Neural-network predictions (not simulated directly)

## Mo-terminated SrMoO3 (001) covered by Ag (111)
ML-r²SCAN+rVV10 results
remark: this method failed a lab check
work of interfacial separation per unit area: 1.3 J/m²

## CaWO4 (001) covered by Nb (110)
ML-r²SCAN+rVV10 results
remark: this method failed a lab check
work of interfacial separation per unit area: 1.8 J/m²

## bixbyite-type In2O3 (110) covered by CoAl (110)
ML-r²SCAN+rVV10 results
remark: this method failed a lab check
work of interfacial separation per unit area: 2.0 J/m²

## TiAl(101) on IrSi(010) (MnP structure)
ML-r²SCAN+rVV10 results
remark: this method failed a lab check
work of interfacial separation per unit area: 4.0 J/m²